Within ML-r²SCAN, Ba4Ca2Zn6Ga2Sn8Au5 [P4mm] is found to have an imaginary part of the dielectric constant due to interband transitions at 0.75 eV of 30.6.